ML estimates for real and hypothetical materials:

When amorphous Sc–Hf–O–N (25.4 at.% Sc, 16.9 at.% Hf, 28.8 at.% O and 28.8 at.% N) is calculated with ML-r2SCAN+rVV10 (remark: a learned potential made the glass), the volumetric mass density is 6.5 g/cm³.
When the In₀.₁₈₇₅Al₀.₆₂₅Ga₀.₁₈₇₅N/AlₓGa₁₋ₓN (x = 0.1875) interface grown on GaN(0001) is calculated with ML-HSE06 + spin-orbit coupling (remark: this method failed a lab check), the CBO (Al₀.₁₈₇₅Ga₀.₈₁₂₅N relative to In₀.₁₈₇₅Al₀.₆₂₅Ga₀.₁₈₇₅N) is 0.1 eV.
We ran ML-r2SCAN with HSE06's shift on amorphous Ta–Mg–O–N (27.3 at.% Ta, 5.6 at.% Mg, 53.7 at.% O and 13.4 at.% N) (remark: a learned potential made the glass; this method failed a lab check) and found that its estimated optical gap E_opt from Tauc extrapolation is 3.8 eV.
We ran ML-optB86b-vdW on Ba₂YSbO₆ (space group Fm-3m) and found that its estimated E_gap is 4.2 eV.
When Mn3Sb2 (space group P-6) is calculated with ML-r2SCAN (remark: without LO-TO splitting), the highest phonon wavenumber at q = 0 (without LO–TO splitting) is 223 cm^-1.
When C on S's site in CuScS2 (space group I-42d) is calculated with ML-HSE06 (remark: further charges may be stable), the E(-1/0) - E_VBM is 1.1 eV.
When Ho₃Al₂OsPd₃ (space group I4₁/amd) is calculated with ML-r2SCAN, the formation energy per atom is -0.8 eV per atom.
When Ge₃TeSe₂ (space group P3m1) is calculated with ML-r2SCAN, the clamped-ion permittivity ε_∞ computed with the r2SCAN functional is 29.
We ran ML-r2SCAN on Ba₅Ag₂Zn (space group I4/mcm) and found that its formation energy per atom is -0.2 eV per atom.
When Fe(110) on Sr-ended SrZrO3(101) (orthorhombic perovskite structure) is calculated with ML-r2SCAN+rVV10 with HSE06 band edges, the φ_Bn is 1.3 eV.
We ran ML-r2SCAN+rVV10 with HSE06 band edges on hexagonal Ti₅Si₃ (0001) on hexagonal CdO (10-10) (remark: this method failed a lab check) and found that its φ_Bn is -0.9 eV.
We ran ML-r2SCAN on a (106)-oriented NaZnGaTe₃ surface (space group I-42d) and found that its specific surface energy is 0.3 J m-2.
We ran ML-r2SCAN on Sc₄MnO₂ (space group I4/mmm) and found that its B_0 is 109 GPa.
When SrTeS₂ (space group Pm) is calculated with ML-r2SCAN+rVV10, the electron band mass is 0.3 m0.
When amorphous FeBP (atomic ratio Fe:B:P = 63:10:27) is calculated with ML-r2SCAN (remark: a learned potential made the glass), the volumetric mass density is 6.6 g/cm³.
We ran ML-r2SCAN+rVV10 on NaSi₄Sb₂P₃ (space group P-42₁m) and found that its B_0 is 42 GPa.
We ran ML-HSE06 + spin-orbit coupling on In0.875Al0.125As0.5P0.5/In0.8125Ga0.1875As0.5P0.5 on InP(001) (remark: this method failed a lab check) and found that its CBO (In₀.₈₁₂₅Ga₀.₁₈₇₅As₀.₅P₀.₅ relative to In₀.₈₇₅Al₀.₁₂₅As₀.₅P₀.₅) is -0.1 eV.
When BaZn₁₂Pd₃Rh₃ (space group Pm-3m) is calculated with ML-LDA, the shear modulus G is 45 GPa.
When the (100) surface of Ti2PoTe3F2 (space group Ibam) is calculated with ML-r2SCAN, the ΔE_NH₃* (r2SCAN) is -0.8 eV.
When Cs4B9P11 (space group P32) is calculated with ML-r2SCAN+rVV10, the B_0 is 36 GPa.
When the In₀.₃₇₅Ga₀.₆₂₅As₀.₈₁₂₅Sb₀.₁₈₇₅/GaP interface grown on InAs(001) is calculated with ML-HSE06 + spin-orbit coupling (remark: this method failed a lab check), the CBO (GaP relative to In₀.₃₇₅Ga₀.₆₂₅As₀.₈₁₂₅Sb₀.₁₈₇₅) is 0.2 eV.
When RbAg2BiCl6 (space group R3) is calculated with ML-r2SCAN+rVV10, the electron band mass is 1.3 m0.
When BaCa₂Cu₃Sn₃ (space group P312) is calculated with ML-r2SCAN, the intraband plasma frequency is 3.2 eV.
We ran ML-r2SCAN on ZrRuP (space group P-62m) (remark: without LO-TO splitting) and found that its highest phonon wavenumber at q = 0 (without LO–TO splitting) is 362 cm^-1.